| formula | space group | case | method | remark | result |
|---|---|---|---|---|---|
| La2Mn | Pnma | (110)-oriented surface | ML-r²SCAN | - | work function 2.81 eV |
| BaScAgS3 | Cmcm | (112) surface, from the bulk band edges | ML-HSE06 | - | ionization energy 4.93 eV |
| a-SiO2/(Ra,Be)Ox/a-HfO2 (Ra:Be = 75:25 in the interlayer) | - | - | ML-r²SCAN | a learned potential made the glass; this method failed a lab check; the HfO2 is largely crystalline | threshold shift -0.974 V |
| Ga4As3P | I-42m | (102)-oriented surface, from the bulk band edges | ML-r2SCAN+rVV10 | - | ionization energy 5.22 eV |
| CuCoAs2O7 | P1 | substitutional vanadium impurity at the Co site | ML-DD-RSH-CAM | further charges may be stable | transition level above valence band (0/-1) 4.13 eV |
| Cs2Te3 | Pnma | - | ML-r2SCAN+rVV10 | - | mean electron effective mass 0.64 m_e |
| Au8InZn2 | C2/m | - | ML-r²SCAN | - | plasma frequency 6.85 eV |
| BaAg2PuCl8 | P-1 | - | ML-r2SCAN+rVV10 | - | formation energy -1.83 eV/atom |
| a-SiBaOxNy (Si:Ba = 87:13, O:N = 24:76) | - | - | ML-r2SCAN+rVV10 | a learned potential made the glass | Young's modulus 154 GPa |
| HoHf3As4 | P3m1 | (10-10)-oriented surface | an ML model of the study of adsorption in HSE06+D4 (starting from r2SCAN's structures) | - | adsorption energy of NH3 by HSE06+D4 -1.47 eV |
| Te in Cu at 400 K | - | - | ML-r²SCAN | - | free energy of segregation to grain boundaries -0.97 eV |
| YBO2Se | Cmc21 | N(O) | ML-HSE06 | further charges may be stable | transition level above valence band (+1/0) 0.10 eV |
| monoclinic Bi2O3(10-1) grown on hexagonal WSe2(0001) | - | - | ML-r2SCAN+rVV10 with HSE06 band edges | - | valence offset (film less substrate) -0.55 eV |
| β-Al0.25In0.25Ga1.5O3/β-Al0.75In0.5Ga0.75O3 on β-Al0.5In0.5GaO3(010) | - | - | an ML model of a dielectric-dependent hybrid with spin–orbit coupling | this method failed a lab check | hole barrier from the first layer into the second 0.02 eV |
| junction between β-InGaO3 and β-Al1.5Ga0.5O3 on a (010) β-In0.25Ga1.75O3 substrate | - | - | an ML model of a dielectric-dependent hybrid with spin–orbit coupling | this method failed a lab check | hole barrier from the first layer into the second 0.30 eV |
| Fm-3m Pd(110) on F-43m ScPtSb(110), fit 2 | - | - | ML-r2SCAN+rVV10 with HSE06 band edges | this method failed a lab check | electron barrier 0.90 eV |